# Output of a DFT surrogate (not simulated directly)

Q: What does ML-r2SCAN+rVV10 and r2SCAN give for Cs4CdBr6 in No. 167?
A: The centre of the most intense infrared absorption band is 106 1/cm.